| Compound | Theory | Unrelaxed work of adhesion [J/m²] |
|---|---|---|
| ML ZrNCl supported on Cd(101̄0) | ML-r2SCAN+rVV10 | 0.3 |
| ML α-In₂Se₃ (octahedral In down) supported on NiAl(110) | ML-r2SCAN+rVV10 | 2.3 |
| ML ZrS₂ supported on Tl(0001) | ML-r2SCAN+rVV10 | 0.6 |
| ML ZrS₃ supported on Cd(101̄0) | ML-r2SCAN+rVV10 | 0.4 |
| ML GaTe supported on PdTe₂ | ML-r2SCAN+rVV10 | 0.3 |
| ML PtSe₂ supported on NiTe₂ | ML-r2SCAN+rVV10 | 0.3 |
| ML SnO supported on Mg(101̄0) | ML-r2SCAN+rVV10 | 0.4 |
| monolayer h-BN on IrO2(110) | ML-r2SCAN+rVV10 | 0.7 |
| ML PtS₂ supported on HfTe₂ | ML-r2SCAN+rVV10 | 0.2 |
| ML Sb₂Te₃ supported on Bi(0001) | ML-r2SCAN+rVV10 | 0.3 |
| ML ZrSe₃ supported on PdTe₂ | ML-r2SCAN+rVV10 | 0.3 |
| ML h-BN supported on Mg(0001) | ML-r2SCAN+rVV10 | 0.2 |
| ML PtS₂ supported on Al(110) | ML-r2SCAN+rVV10 | 1.0 |
| ML MoSSe (S side down) supported on Ir(111) | ML-r2SCAN+rVV10 | 1.4 |
| ML α-In₂Se₃ (tetrahedral In down) supported on MoSi₂(110) | ML-r2SCAN+rVV10 | 1.4 |
| monolayer Bi2Se3 on IrO2(110) | ML-r2SCAN+rVV10 | 1.1 |
| ML BiOBr supported on CuZn(110) | ML-r2SCAN+rVV10 | 0.3 |
| monolayer ZrSe2 on Ga(010) | ML-r2SCAN+rVV10 | 0.8 |
| monolayer ZrS2 on NbN(100) | ML-r2SCAN+rVV10 | 1.7 |
| monolayer PtTe2 on NbS2 | ML-r2SCAN+rVV10 | 0.4 |
| ML SnO supported on Co(0001) | ML-r2SCAN+rVV10 | 1.6 |
| ML TiS₃ supported on IrO₂(110) | ML-r2SCAN+rVV10 | 1.4 |
| monolayer BiOI on Rh(110) | ML-r2SCAN+rVV10 | 1.1 |
| ML WSe₂ supported on CoSi₂(111) | ML-r2SCAN+rVV10 | 0.4 |